A (11-20)-oriented surface of silver indium gallium sulfide Ag2InGaS4 (P63cm) was studied in ML-r²SCAN, where its ionization energy equals 5.97 eV.
A (010)-oriented surface of Al3BN4 (Pc) was studied in ML-r²SCAN, where its ionization energy equals 5.36 eV.
A (10-14)-oriented surface of LuGa(AlO3)2 (R-3) was studied in ML-r²SCAN, where its ionization energy equals 6.64 eV.
Within ML-r2SCAN+U, the (021) surface of NiSeO4 (Pnma) is found to have an ionization energy of 8.16 eV.
A (001)-oriented surface of sodium mercury fluoride Na2HgF4 (I4/mmm) was studied in ML-r²SCAN, where its ionization energy equals 6.63 eV.
Within ML-r²SCAN, a (111)-oriented surface of ZrIO4 (P2/c) is found to have an ionization energy of 5.91 eV.
A (110)-oriented surface of S2WO6 (P42/mnm) was studied in ML-r²SCAN, where its ionization energy equals 6.12 eV.
Within ML-r2SCAN+rVV10, a (101)-oriented surface of Ca15Mg6P4As2S12 (C2/m) is found to have an ionization energy of 3.91 eV.
A (10-17)-oriented surface of cerium iridium hydride CeIrH6 (R-3m) was studied in ML-r²SCAN, where its ionization energy equals 4.33 eV.
Within ML-r²SCAN, a (201)-oriented surface of barium nickel sulfide BaNi2S4 (P21/m) is found to have an ionization energy of 4.32 eV.
A (211)-oriented surface of dizinc titanate (I-42d) was studied in ML-r²SCAN, where its ionization energy equals 7.06 eV.
A (101)-oriented surface of erbium orthotantalate (P4/mmm) was studied in ML-r²SCAN (remark: 4f levels left out), where its ionization energy equals 6.93 eV.
Within ML-r2SCAN+rVV10, a (110)-oriented surface of Mg3Te2S (Cc) is found to have an ionization energy of 6.20 eV.
Within ML-r²SCAN, the (110) surface of ZnIn2S4 (I-4) is found to have an ionization energy of 6.38 eV.
Within ML-r²SCAN, the (010) surface of Mg3In2Se6 (Cc) is found to have an ionization energy of 6.17 eV.
Within ML-r²SCAN, a (10-10)-oriented surface of sodium strontium gallium phosphide Na3Sr3GaP4 (P63mc) is found to have an ionization energy of 2.51 eV.